Values estimated by a neural network for possibly hypothetical materials (not simulated directly).

formula	symmetry	functional	700–1350 nm absorption cross section per volume of a sphere in water in the small-particle limit [μm²/μm³]
YPdCuSn	F-43m	ML-r2SCAN	4.10
Pt4Sr3Sb4	C2	ML-r²SCAN+rVV10	7.10
Mg2NbCu4	I4/mmm	ML-r2SCAN	5.47
Dy2Bi	I4/mmm	ML-r²SCAN+rVV10	8.58
Sc5Ti3Te15W2	C2/m	ML-r²SCAN+rVV10	4.17
Cr3Fe3NiMo4Ir	Imm2	ML-r2SCAN	2.87
Y2PdCu3P4	P-4m2	ML-r2SCAN	6.26
In5Pt3	C2/m	ML-r2SCAN	4.10
LaRu2Ge3	Cmcm	ML-r2SCAN	6.09
NbMo2Cr3	Cmmm	ML-r2SCAN	3.49
Zn2In2IrPt2	R-3m	ML-r2SCAN	5.50
Sc2In2Te	Amm2	ML-r2SCAN	5.42
AgZn2P3	Imm2	ML-r2SCAN	6.03
Co3RuB5	Cm	ML-r2SCAN	4.59
Rh8Sb2As	P4/mmm	ML-r2SCAN	3.08
Y8Fe3MoRh6Au3	P4/mbm	ML-r2SCAN	5.01
ScCrSi	P4/nmm	ML-r2SCAN	4.93
Ti3Rh4In	Cm	ML-r2SCAN	4.07
Hf4BSbIr12	P63mc	ML-r2SCAN	3.76
CaNi2Al	R-3m	ML-r2SCAN	6.89
BiFeVO6	P312	ML-r²SCAN+U	8.05
AgAu2Pt8	Immm	ML-r2SCAN	2.59
PdHfZn4	C2/m	ML-r2SCAN	4.68
Cr3Ga8Fe2Co9P3	P2/c	ML-r2SCAN	4.49